# Surrogate-model predictions

According to ML-r2SCAN meta-GGA, Nb3Co3N (Fd-3m) has a calculated density of 8.76 g/cm³.
At the ML-r2SCAN+U and HSE06 level, Co₄SrO₈ (C2/m) shows an IR intensity of the most intense mode of 3120 km/mol.